YGa0.75Lu0.25O3/PbTiO3 on CaZr0.5Ge0.5O3(001) was studied in an ML model of a dielectric-dependent hybrid with spin–orbit coupling (remark: this method failed a lab check), where its conduction band offset ΔE<sub>c</sub> (positive if lower in YGa<sub>0.75</sub>Lu<sub>0.25</sub>O<sub>3</sub>) equals -2.69 eV.
Within ML-r2SCAN+rVV10, FrRb2Ag3P2 (space group R-3m) is found to have an estimated bandgap energy of 1.46 eV.
The (01-15) surface of Sr2Au17 (space group R-3m) was studied in ML-r2SCAN+rVV10, where its E<sub>surf</sub> equals 1.12 J/m2.
ISSc (space group Pmmn) was studied in ML-r2SCAN+rVV10, where its directionally averaged lattice thermal conductivity κ<sub>l</sub> at room temperature for a monoisotopic composition (Peierls–Boltzmann equation, r2SCAN) equals 3.9 W/(m K).